Estimates for ideal, clean interfaces

We ran surrogate r2SCAN+rVV10 on a film of cubic SrMg(100) on cubic CoGa(111) and found that its work of separation is 2.82 J/m².

We ran surrogate r2SCAN+rVV10 on I-42d CdSnAs2(110) on I-42m Cu2HgSiTe4(110) and found that its work of separation is 0.78 J/m².

We ran surrogate r2SCAN+rVV10 on P63/mmc Zr2InN(0001) on C2/m Sr2Ru3O10(10-1) and found that its work of separation is 7.07 J/m².

We ran surrogate r2SCAN+rVV10 on a film of α-Al(100) on tetragonal MoO2(101) and found that its work of separation is 2.35 J/m².

When a film of B32 LiGa(100) on tetragonal MoB(001) is calculated with surrogate r2SCAN+rVV10, the work of separation is 2.51 J/m².

We ran surrogate r2SCAN+rVV10 on Fm-3m Rh(111) on P63/mcm Ti5Si3(0001) and found that its work of separation is 5.76 J/m².

When a film of D019 Ti3Al(0001) on tetragonal AgAlS2(103) is calculated with surrogate r2SCAN+rVV10 (remark: this method failed a lab check: work of separation), the work of separation is 2.54 J/m².

We ran surrogate r2SCAN+rVV10 on a film of cubic YIr2(100) on cubic Si(100) (remark: this method failed a lab check: work of separation) and found that its work of separation is 4.83 J/m².